Values estimated by a neural network for real and hypothetical materials

When the cubic Cu(110)/tetragonal SnO2(100) interface, coincidence cell 2 is calculated with ML-r2SCAN+rVV10, the shortest distance across is 1.9 Å.
We ran ML-DFT-r2SCAN on Cu2 La3 Pd7 in R-3m and found that its resistivity times mean free path along best axis is 19 ×10⁻¹⁶ Ω m².
When As1 Fe1 In7 N7 in P4/nbm is calculated with ML-DFT-r2SCAN, the universal anisotropy index is 0.26.
We ran ML-r2SCAN with spin–orbit coupling on Ag1 H3 Na1 Rb1 in P21/m and found that its valence spin splitting coefficient α is 0.000 eV Å.
When Hf3 N4 O6 Zr3 in Cmcm is calculated with ML-r2SCAN shifted to the HSE06 gap, the refractive index at long wavelengths is 2.3.
When Mn6 Ti5 W1 in Cmmm is calculated with ML-DFT-r2SCAN, the elastic constant (C12) is 80 GPa.
We ran ML-r2SCAN+rVV10 on LaPSe in P4/nmm and found that its plasmonic quality −ε1/ε2 at 633 nm is 0.1.
When I7 Mo3 Te1 in P3m1 is calculated with ML-r2SCAN+rVV10 and r2SCAN, the hole polaron binding is 15 meV.
We ran ML-DFT-r2SCAN on Ba2 Ga2 Ir1 in C2/m and found that its interband ε2 (0.5 eV) is 49.
When Au1 Ni2 Sn8 in C2/m is calculated with ML-DFT-r2SCAN, the reflectance (450 nm) is 69 %.
When Al3 Ga2 La3 Ru1 in I-4m2 is calculated with ML-DFT-r2SCAN (remark: probably metallic, and in good metals electrons carry most of the heat), the minimum lattice thermal conductivity is 0.62 W/(m K).
We ran ML-DFT-r2SCAN on Ce3 Ge1 Si2 in P4/mmm and found that its transverse sound speed is 2.4 km/s.
When At3 Rb1 in Pnma is calculated with ML-r2SCAN+rVV10, the hydrostatic bulk modulus is 10 GPa.
When In2Ni9Ag3Bi2Te14 in P4/mmm is calculated with ML-r2SCAN+rVV10, the mean interband ε2 from 800 to 2500 nm is 32.
We ran ML-DFT-r2SCAN on Ag4 Rh2 Sn1 Tc1 Ti4 in Pmmn and found that its resistivity times mean free path along worst axis is 48 ×10⁻¹⁶ Ω m².
We ran ML-r2SCAN with spin–orbit coupling on Ag1 Ga2 S2 Sb1 in I-4m2 and found that its valence spin splitting coefficient α is 0.280 eV Å.